ML-RPBE predicts that Ga6O2Te18Zr13(02-21) surface (R-3m) has a C adsorption energy (RPBE) of 2.69 eV. an ML model of the study of adsorption in HSE06 (starting from r2SCAN+rVV10's structures) gives CdCu8Hg7O2Se14(112) surface (P-4m2) a CO adsorption energy (HSE06) of -0.53 eV.